trigonal CaMnBeP2 [P-3m1, no. 164], at 300 K / ML-r²SCAN / lattice thermal conductivity without isotope scattering 11.5 W/m·K
monoclinic BaHf3Sn3I2O18 [P21, no. 4], at 300 K / ML-r²SCAN / lattice thermal conductivity without isotope scattering 3.20 W/m·K
N2O3 [P21/c], at 300 K / ML-r2SCAN+rVV10 / lattice thermal conductivity without isotope scattering 1.71 W/m·K
TaNb2In3O12 [Ibca], temperature: 300 / ML-r²SCAN / isotropic average of the lattice thermal conductivity tensor at 300 K without isotopic disorder (phonon Boltzmann equation, r2SCAN meta-GGA) 2.59 W/m·K
monoclinic Ti3Co2NiO9 [P21/c, no. 14], at 300 K / ML-r²SCAN / lattice thermal conductivity without isotope scattering 6.6 W/m·K
monoclinic dilithium chromate (Li2CrO4) [C2/m, no. 12], at 300 K / ML-r²SCAN / lattice thermal conductivity without isotope scattering 2.61 W/m·K
tetragonal AlGeTaO6 [P42nm, no. 102], at 300 K / ML-r²SCAN / lattice thermal conductivity without isotope scattering 13.7 W/m·K
orthorhombic K3Ga3As4 [Pnna, no. 52] / ML-r2SCAN+rVV10 / isotropic average of the lattice thermal conductivity tensor at 300 K without isotopic disorder (phonon Boltzmann equation, r2SCAN meta-GGA) 1.55 W/m·K
MgSe [P42/m], at 300 K / ML-r²SCAN / lattice thermal conductivity without isotope scattering 5.5 W/m·K
orthorhombic Bi2ZnO6 [Cmc21, no. 36], temperature: 300 / ML-r²SCAN / isotropic average of the lattice thermal conductivity tensor at 300 K without isotopic disorder (phonon Boltzmann equation, r2SCAN meta-GGA) 4.6 W/m·K
orthorhombic Gd2Ni2O5 [Pmc21, no. 26], at 300 K / ML-r2SCAN+U / lattice thermal conductivity without isotope scattering 4.5 W/m·K
tetragonal RaBr2F8 [I-4, no. 82], at 300 K / ML-r²SCAN / lattice thermal conductivity without isotope scattering 0.68 W/m·K
tetragonal LiCa2LaF8 [I4/mmm, no. 139] / ML-r²SCAN / isotropic average of the lattice thermal conductivity tensor at 300 K without isotopic disorder (phonon Boltzmann equation, r2SCAN meta-GGA) 3.8 W/m·K
PbGe2O6 [P321], at 300 K / ML-r²SCAN / lattice thermal conductivity without isotope scattering 8.8 W/m·K
cubic CrAsS [P213, no. 198], at 300 K / ML-r²SCAN / lattice thermal conductivity without isotope scattering 25.3 W/m·K
orthorhombic CdInCrS4 [Imma, no. 74], at 300 K / ML-r²SCAN / lattice thermal conductivity without isotope scattering 6.7 W/m·K
Ta2O5 [P21/m], at 300 K / ML-r2SCAN+rVV10 / lattice thermal conductivity without isotope scattering 8.4 W/m·K
weberite calcium pyroantimonate, at 300 K / ML-r²SCAN / lattice thermal conductivity without isotope scattering 3.19 W/m·K
rhombohedral Yb3AlO6 [R-3, no. 148], at 300 K / ML-r²SCAN / lattice thermal conductivity without isotope scattering 9.8 W/m·K
Rb3La2BiSe6 [C2/m], at 300 K / ML-r2SCAN+rVV10 / lattice thermal conductivity without isotope scattering 1.40 W/m·K
MgSe4 [P41212], at 300 K / ML-r²SCAN / lattice thermal conductivity without isotope scattering 1.60 W/m·K
GeSi6N4 [P21] / ML-r²SCAN / isotropic average of the lattice thermal conductivity tensor at 300 K without isotopic disorder (phonon Boltzmann equation, r2SCAN meta-GGA) 44 W/m·K
tetragonal AgGa2AsSe2 [I-4m2, no. 119], temperature: 300 / ML-r²SCAN / isotropic average of the lattice thermal conductivity tensor at 300 K without isotopic disorder (phonon Boltzmann equation, r2SCAN meta-GGA) 1.83 W/m·K
orthorhombic NaSbO [Pnma, no. 62], temperature: 300 / ML-r2SCAN+rVV10 / isotropic average of the lattice thermal conductivity tensor at 300 K without isotopic disorder (phonon Boltzmann equation, r2SCAN meta-GGA) 2.35 W/m·K
monoclinic Hf2CoRhBi2 [Pm, no. 6], at 300 K / ML-r²SCAN / lattice thermal conductivity without isotope scattering 10.3 W/m·K
monoclinic ZnBa2Se3 [Cc, no. 9] / ML-r²SCAN / isotropic average of the lattice thermal conductivity tensor at 300 K without isotopic disorder (phonon Boltzmann equation, r2SCAN meta-GGA) 0.95 W/m·K
tetragonal Li2BeGeO4 [I-4, no. 82], at 300 K / ML-r²SCAN / lattice thermal conductivity without isotope scattering 26.9 W/m·K
tetragonal KNaIn2TeSe3 [P4/mbm, no. 127] / ML-r2SCAN+rVV10 / isotropic average of the lattice thermal conductivity tensor at 300 K without isotopic disorder (phonon Boltzmann equation, r2SCAN meta-GGA) 1.03 W/m·K
tetragonal YAg2Zn2(AsO4)3 [I41/acd, no. 142], temperature: 300 / ML-r²SCAN / isotropic average of the lattice thermal conductivity tensor at 300 K without isotopic disorder (phonon Boltzmann equation, r2SCAN meta-GGA) 1.80 W/m·K
orthorhombic KAuSe [Cmcm, no. 63] / ML-r2SCAN+rVV10 / isotropic average of the lattice thermal conductivity tensor at 300 K without isotopic disorder (phonon Boltzmann equation, r2SCAN meta-GGA) 1.04 W/m·K
tetragonal Cu2GaAlS4 [I-4, no. 82], at 300 K / ML-r2SCAN+rVV10 / lattice thermal conductivity without isotope scattering 8.5 W/m·K
rhombohedral In2Si2P2HSe [R-3c, no. 167], at 300 K / ML-r2SCAN+rVV10 / lattice thermal conductivity without isotope scattering 8.9 W/m·K